## monoclinic Ba$_3$Sb$_2$S$_7$ [C2/c], N-on-S substitution (NS)
ML-HSE06 results
remark: further charges may be stable
acceptor ionization energy (−/0): 1.76 eV

## ScMg2Rh [I4/mmm], (103) surface
an ML model of the study of adsorption in HSE06 (starting from r2SCAN's structures) results
hybrid-DFT (HSE06) adsorption energy for *O: -2.58 eV

## orthorhombic LaVAs$_3$ [Pbcm]
ML-r2SCAN results
plasma frequency: 3.38 eV

## HgCdTe (68.75% Hg)–CdMgTe (75% Cd) heterointerface on a (001) CdTe substrate
ML-HSE06 + spin-orbit coupling results
remark: this method failed a lab check
conduction band step from Hg$_{0.6875}$Cd$_{0.3125}$Te to Cd$_{0.75}$Mg$_{0.25}$Te: 1.05 eV

## Mg3Ni2Mn9 [Immm]
ML-r2SCAN results
E$_f$: 0.00 eV atom⁻¹

## monoclinic Ag$_2$VTe(P$_2$Te$_7$) [P2$_1$/c], (010)-oriented surface, from the bulk band edges
ML-r2SCAN+U results
E$_{vac}$ − E$_{VBM}$: 4.99 eV

## Ca2CuO3 [Immm]
ML-r2SCAN+U results
modulus of rigidity (G): 71 GPa

## S3RuB3 [R3m]
ML-r2SCAN results
E$_f$: -0.39 eV atom⁻¹

## tetragonal bismuth pyrotitanate (Bi$_2$Ti$_2$O$_7$) [P4$_1$], neutral vacant O site (VO), O-rich chemical potentials
ML-r2SCAN results
defect formation enthalpy ΔH$_f$: 3.85 eV

## hexagonal hafnium metal (Hf) [P6$_3$/mmc], Th at infinite dilution
ML-r2SCAN results
heat of solution with respect to the pure elemental solute: 0.70 eV

## Sn₂₂H₁₈CuEr₂F₂O₁₈ [P1̄]
ML-r2SCAN+rVV10 results
bulk modulus B$_0$: 21.6 GPa

## amorphous Si67Zr33 oxynitride with 48% N
ML-r2SCAN+rVV10 results
remark: a learned potential made the glass
Young's modulus E: 141 GPa

## orthorhombic Ti$_2$C$_3$O$_{10}$ [Pmn2$_1$]
ML-r2SCAN+U results
remark: without LO-TO splitting
highest Γ-point phonon frequency: 1683 cm-1

## orthorhombic LiB$_{13}$C$_2$ [Imma], Al-on-C substitution (AlC), growth conditions most conducive to defect formation
ML-r2SCAN with HSE06 band edges results
remark: further charges may be stable
formation energy for E$_F$ in the middle of the band gap: 3.15 eV

## rhombohedral CuHAsO$_4$ [R-3], (11-20)-oriented surface, from the bulk band edges
ML-r2SCAN results
E$_{vac}$ − E$_{VBM}$: 8.31 eV

## tetragonal ReAgSn$_4$ [I4/mcm], (110)-oriented surface
ML-r2SCAN results
WF: 4.21 eV